Properties predicted by machine learning for materials that may not exist (not first-principles results).

ML-r2SCAN with HSE06 band edges run on Ra2SrO3 (space group Immm), nitrogen substituting for oxygen (N_O) (remark: further charges may be stable) finished: transition level below conduction band (0/-1) = 1.2 eV
ML-DD-RSH-CAM run on Al4SiGe2BPdS5 (space group P3m1), Al on S's site (remark: further charges may be stable) finished: transition level below conduction band (0/-1) = 0.5 eV
ML-HSE06 run on Ag2SeO3 (space group P2_1/c), nitrogen substituting for oxygen (N_O) (remark: further charges may be stable) finished: transition level below conduction band (0/-1) = 1.9 eV
ML-r2SCAN with HSE06 band edges run on N6As (space group R-3m), As vacancy (remark: further charges may be stable) finished: transition level below conduction band (0/-1) = 2.0 eV
ML-HSE06 run on La2TiO5 (space group Pnma), thulium substituting for titanium (Tm_Ti) (remark: further charges may be stable; 4f levels left out) finished: transition level below conduction band (0/-1) = 4.2 eV
ML-DD-RSH-CAM run on SrS3 (space group P-42_1m), oxygen substituting for sulfur (O_S) (remark: further charges may be stable) finished: transition level below conduction band (0/-1) = 0.7 eV
ML-r2SCAN with HSE06 band edges run on Nb2Ir2GaSb (space group I-42d), selenium substituting for antimony (Se_Sb) (remark: further charges may be stable) finished: transition level below conduction band (0/-1) = 0.0 eV
ML-r2SCAN+rVV10 with HSE06 band edges run on Li2BeSnSe4 (space group I-42m), Be vacancy (remark: further charges may be stable) finished: transition level below conduction band (0/-1) = 1.3 eV
ML-r2SCAN+rVV10 with HSE06 band edges run on Sr3BiN (space group Pm-3m), iron substituting for bismuth (Fe_Bi) (remark: further charges may be stable) finished: transition level below conduction band (0/-1) = 0.4 eV
ML-r2SCAN with HSE06 band edges run on Cu2GeS3 (space group Cmc2_1), nitrogen substituting for sulfur (N_S) (remark: further charges may be stable) finished: transition level below conduction band (0/-1) = 1.3 eV
ML-r2SCAN+rVV10 with HSE06 band edges run on VHgGeP (space group I212121), Ge vacancy (remark: further charges may be stable) finished: transition level below conduction band (0/-1) = 0.4 eV
ML-r2SCAN with HSE06 band edges run on AgBiSCl2 (space group Cmcm), O on S's site (remark: further charges may be stable) finished: transition level below conduction band (0/-1) = 0.2 eV
ML-HSE06 run on Cu2HgSiSe2Te2 (space group Fmm2), B on Si's site (remark: further charges may be stable) finished: transition level below conduction band (0/-1) = 0.7 eV
ML-r2SCAN+rVV10 with HSE06 band edges run on InAl2As3 (space group Cc), silicon substituting for aluminum (Si_Al) (remark: further charges may be stable) finished: transition level below conduction band (0/-1) = 0.0 eV
ML-HSE06 run on InAl7As8 (space group F-43m), interstitial As (remark: further charges may be stable) finished: transition level below conduction band (0/-1) = 0.9 eV
ML-r2SCAN with HSE06 band edges run on MgGa2C2 (space group P-3m1), B on C's site (remark: further charges may be stable) finished: transition level below conduction band (0/-1) = 1.7 eV
ML-DD-RSH-CAM run on PtSnSe4 (space group C2/m), bismuth substituting for tin (Bi_Sn) (remark: further charges may be stable) finished: transition level below conduction band (0/-1) = 0.7 eV
ML-r2SCAN+rVV10 with HSE06 band edges run on Bi2Se3 (space group C2/m), Fe on Bi's site (remark: further charges may be stable) finished: transition level below conduction band (0/-1) = 0.4 eV
ML-HSE06 run on Cs2Ca2ScHgF11 (space group Fmmm), fluorine self-interstitial (F_i) (remark: further charges may be stable) finished: transition level below conduction band (0/-1) = 4.1 eV
ML-HSE06 run on Ca3P2 (space group P-3m1), calcium-site vacancy (V_Ca) (remark: further charges may be stable) finished: transition level below conduction band (0/-1) = 1.7 eV
ML-r2SCAN+rVV10 with HSE06 band edges run on Nb2SiTe4 (space group P2_1/c), nitrogen substituting for tellurium (N_Te) (remark: further charges may be stable) finished: transition level below conduction band (0/-1) = 0.2 eV
ML-r2SCAN with HSE06 band edges run on La2SiO5 (space group C2/c), Al on Si's site (remark: further charges may be stable) finished: transition level below conduction band (0/-1) = 5.0 eV
ML-r2SCAN+rVV10 with HSE06 band edges run on Sb2Se3 (space group C2/m), N on Se's site (remark: further charges may be stable) finished: transition level below conduction band (0/-1) = 0.8 eV
ML-r2SCAN with HSE06 band edges run on Be4In2CuAgS8 (space group I-4), copper-on-beryllium antisite defect (Cu_Be) (remark: further charges may be stable) finished: transition level below conduction band (0/-1) = 1.7 eV